Calculated results with some random noise added

compound; system; theory; remark; result
monoclinic HfO2; Al_Hf-Sn_Hf complex; approximate HSE06; the host may rearrange around Al_Hf–Sn_Hf(+1); +1/0 ionization level above the VBM 0.55 eV
wurtzite ZnO; In at a site normally held by Zn as a nearest neighbour of substitutional N on the O site; approximate HSE06; -; transition level above valence band (+1/0) 0.55 eV